Estimated by a model fitted to DFT

surrogate r2SCAN+rVV10 run on Pm-3m FeNi3(111) on I-42d MgSiAs2(001) (remark: this method failed a lab check: work of separation) finished: work of separation = 2.6 J/m²
surrogate r2SCAN+rVV10 run on CsAu(110) [Pm-3m] with a ZrN(100) [Fm-3m] overlayer (remark: this method failed a lab check: work of separation) finished: work of separation = 0.8 J/m²
surrogate r2SCAN+rVV10 run on Fd-3m MgAl2O4(100) on P-4m2 InGaAs2(100) [zincblende (110)] finished: work of separation = 1.2 J/m²
surrogate r2SCAN+rVV10 run on YCo5(10-10) [P6/mmm] with a CuAu(001) [P4/mmm] overlayer finished: work of separation = 3.8 J/m²
surrogate r2SCAN+rVV10 run on LaPt2(110) [Fd-3m] with a Ti2GaN(0001) [P63/mmc] overlayer finished: work of separation = 4 J/m²
surrogate r2SCAN+rVV10 run on Fm-3m YB12(111) on P63/mmc Os(0001) finished: work of separation = 6.3 J/m²
surrogate r2SCAN+rVV10 run on LaB6(111) [Pm-3m] with an YPd3(111) [Pm-3m] overlayer finished: work of separation = 3.3 J/m²
surrogate r2SCAN+rVV10 run on ZnSe(110) [F-43m] with a NaCl(110) [Fm-3m] overlayer finished: work of separation = 0.7 J/m²
surrogate r2SCAN+rVV10 run on Pd4Se(100) [P-421c] with a LaCuO3(01-12) [R-3c] overlayer finished: work of separation = 2.5 J/m²
surrogate r2SCAN+rVV10 run on CuInTe2(001) [I-42d] with a PtGe2(110) [Pnnm] overlayer (remark: this method failed a lab check: work of separation) finished: work of separation = 1.1 J/m²
surrogate r2SCAN+rVV10 run on SrSi6N8(100) [Imm2] with a Ca3SnO(100) [Pm-3m] overlayer finished: work of separation = 2.3 J/m²
surrogate r2SCAN+rVV10 run on Fm-3m Ni(100) on Fm-3m ErSb(100) finished: work of separation = 2.6 J/m²
surrogate r2SCAN+rVV10 run on P63/mmc Mg(10-11) on P-3m1 Ho2O2Se(01-11) (remark: this method failed a lab check: work of separation) finished: work of separation = 1.2 J/m²
surrogate r2SCAN+rVV10 run on CuAlO2(01-12) [R-3m] with a Mn2Au(110) [I4/mmm] overlayer (remark: this method failed a lab check: work of separation) finished: work of separation = 1 J/m²
surrogate r2SCAN+rVV10 run on P21 Te2O5(100) on P4/nmm LaCuOSe(101) finished: work of separation = 1.2 J/m²
surrogate r2SCAN+rVV10 run on P63mc GaN(10-10) on P4/mbm RbAlF4(100) finished: work of separation = 0.9 J/m²